# Neural-network predictions (not simulated directly)

rubidium potassium aluminum phosphide RbK2AlP2 (Ibam, No. 72) / ML-r2SCAN+rVV10 / bulk modulus B0: 25.3 GPa
Ti-Nb-Mn compound Ti2Nb3Mn4 (P-3m1, No. 164), (0001) facet / ML-r2SCAN+rVV10 / E_surf: 2.68 J/m²
InAsO4 (P2/c, No. 13) / ML-HSE06 / predicted bandgap energy: 3.16 eV
ordered TiSe1.5Te0.5 (P-6m2, No. 187), Te/Se site exchange, charge: 0 / ML-r2SCAN+rVV10 / E_f (close antisite pair): 0.06 eV
Nb0.41Hf0.3Ta0.22Y0.07O2.28 glass / ML-r2SCAN+rVV10 (remark: a learned potential made the glass) / density ρ: 6.47 g/cm³
a-Al0.9Si0.1S1.55 in contact with WS2 monolayer / ML-r2SCAN with hybrid band edges (remark: a learned potential made the glass; this method failed a lab check) / electron barrier height: 1.34 eV
Pb2AcBr2F5 (C2/m, No. 12) / ML-HSE06 / ion-clamped dielectric constant: 3.64
WSi2 (110)/MoSSe monolayer (S side down) / ML-r2SCAN+rVV10 / unrelaxed work of adhesion: 1.08 J/m²
amorphous Ge52S48 / ML-r2SCAN+D3 (remark: a learned potential made the glass) / predicted electronic band gap ignoring tail states: 1.59 eV
TbGaTeO6 (P-31c, No. 163) / ML-r2SCAN / ε∞ (r2SCAN): 3.67
Y4Ag3As (I4/mmm) / ML-r2SCAN / plasma energy: 3.09 eV
silver lithium molybdenum selenide Ag3LiMo6Se8 (P-1, No. 2), (-231) facet / ML-r2SCAN / valence band maximum below the vacuum level: 5.03 eV
amorphous Sb12Te77Se11 / ML-r2SCAN+rVV10 (remark: a learned potential made the glass) / energy of formation from the elements: 0.07 eV per atom
Ga21Ge38Se18Te23 glass / ML-r2SCAN (remark: a learned potential made the glass) / static dielectric constant: 19.4
erbium iridium silicide Er2Ir3Si5 (C2/c, No. 15), (010) facet / ML-r2SCAN / vacuum work function: 4.20 eV
Sn(100) on CaF2(111) (fluorite structure) / ML-r2SCAN+rVV10 with HSE06 band edges / n-type barrier height: 3.91 eV
magnesium hafnium telluride MgHf3Te (Cmcm, No. 63) / ML-r2SCAN / modulus of rigidity: 43.0 GPa
Zn0.4375Mg0.5625S0.25Se0.75/Si0.5Ge0.375Sn0.125 on a (001) Ge substrate / ML-HSE06+SOC (remark: this method failed a lab check) / conduction band offset (second layer relative to the first layer): -0.25 eV
Rb4SiS4 (P42/nmc) / ML-r2SCAN+rVV10 / effective mass of electrons: 0.42 m_0
La2Ga4Bi6Ru3O24 (P63) / ML-TASK / predicted bandgap energy: 0.70 eV
Li2Po6O13 (C2/m, No. 12) / an ML model of an optimally tuned hybrid / predicted bandgap energy: 3.58 eV
barium palladium antimonide Ba2PdSb2 (C2/m, No. 12) / ML-r2SCAN+rVV10 / modulus of rigidity: 21.6 GPa
interface between Cu (001) and SrF2 (110) / ML-r2SCAN+rVV10 with HSE06 band edges / n-type barrier height: 3.85 eV
Sn6Pb2Se9O3 (P2_1/m, No. 11) / ML-HSE06 / predicted bandgap energy: 0.52 eV
orthorhombic Ca2Ge, Va_Ge defect, growth conditions giving the lowest defect formation energy / ML-r2SCAN with HSE06 band edges (remark: further charges may be stable) / formation energy with the Fermi level at midgap: 0.55 eV
non-crystalline B32Fe16Mo52 / ML-r2SCAN (remark: a learned potential made the glass) / energy of formation from the elements: 0.00 eV per atom
amorphous C68B32 at 3.347 g/cm³ / ML-r2SCAN+rVV10 (remark: a learned potential made the glass) / energy of formation from the elements: 0.54 eV per atom
Lu-Cu-Ag-Hg compound Lu4CuAgHg2 (P2, No. 3) / ML-revTPSS / predicted bandgap energy: 0.00 eV
Ge3Sb37Te60 glass / ML-r2SCAN with HSE06's shift (remark: a learned potential made the glass; this method failed a lab check) / predicted Tauc band gap: 0.65 eV
SrCa5Ag4Sn2Pt (Cmcm, No. 63) / ML-r2SCAN / modulus of rigidity: 23.3 GPa
amorphous Al62Mg26Si12 oxide / ML-HSE06 (remark: a learned potential made the glass) / predicted bandgap energy with band tails included: 5.08 eV
ordered K0.75Li0.25ReO4 (P4/mbm, No. 127) / ML-r2SCAN / static dielectric constant ε0: 5.89